Machine-learning estimates for possibly hypothetical materials

When Ti2RuIn (P4/mmm) is calculated with ML-r2SCAN meta-GGA, the G is 64 GPa.
We ran ML-r2SCAN+rVV10 on 1L SnSe on a CuZn(110) electrode and found that its unrelaxed interfacial cleavage energy is 0.96 J m-2.
When α-PdSn2 is calculated with ML-r2SCAN meta-GGA (remark: without LO-TO splitting), the maximum zone-center phonon frequency (no LO-TO splitting) is 169 cm⁻¹.
We ran an ML model of a dielectric-dependent hybrid + SOC on a β-Al1.5Ga0.5O3/β-Al0.75Ga1.25O3 heterostructure, (001) orientation, at the in-plane lattice constant of β-Al1.25In0.25Ga0.5O3 (remark: this method failed a lab check) and found that its valence band lineup (first layer measured from the second layer) is -0.22 eV.
We ran ML-HSE06 + SOC on an In0.9375Ga0.0625As/In0.125Al0.875P0.75Sb0.25 heterostructure, (001) orientation, at the in-plane lattice constant of GaAs (remark: this method failed a lab check) and found that its conduction band lineup (second layer measured from the first layer) is 0.63 eV.
We ran ML-r2SCAN+rVV10 on bilayer Hf2PTe2 (remark: this method failed a lab check) and found that its work of separation is 0.355 J m-2.
When SiSeF8 (I-4) is calculated with ML-r2SCAN+rVV10, the predicted E_g is 5.85 eV.
When an In0.1875Ga0.8125P/In0.3125Al0.3125Ga0.375P0.875Sb0.125 heterostructure, (001) orientation, at the in-plane lattice constant of Al0.125Ga0.875P is calculated with ML-HSE06 + SOC (remark: this method failed a lab check), the conduction band lineup (second layer measured from the first layer) is -0.32 eV.